Estimates, from a fitted model

# ML-estimated Young modulus [GPa]; ML-estimated formation enthalpy [eV per atom]
ZrRh₄C₄, 229 -0.20
DySi₂W₂, 232 -0.48
MoC (#187), 567 -0.21
Nb₂TlN, 178 -0.59
Ta₆Se₇, 109 -0.78
Zr₂Ni₃P₄, 235 -1.0
YLuHfTaNbN₅, 379 -1.7
YErGdTmGe₄O₁₄, 147 -2.9
ZnIn, 29.7 -0.04
Hf₃SiC₂, 320 -1.0
Gd₀.₁₄Ti₀.₈₆O₁.₉₂₆, 205 -3.4
AgIr(TeO₄)₂, 134 -0.9
Tc₂S₅.₀₄O₁.₉₆, 51 -0.69
Er₅Zr₃Pd₁₆As₁₂, 105 -0.9
ZrSi1.97Se0.03 (P6422), 246 -0.70
Zr0.51Ti1.49O4, 217 -3.4